Output of a DFT surrogate for possibly hypothetical materials (not calculations):

ML-r2SCAN+rVV10, without spin-orbit coupling, over all directions predicts that In3Na6S12ScY2 in #12 has an electron effective mass of 0.64 m_e. ML-r²SCAN predicts that Cs8NaTi2VO11 in P63/mmc has an electron effective mass of 4.9 m_e. ML-r²SCAN predicts that CdZnSeS in Pna21 has an electron effective mass of 0.150 m_e. ML-r2SCAN+rVV10 predicts that Ho2I2Sn in #157 has an electron effective mass of 0.35 m_e.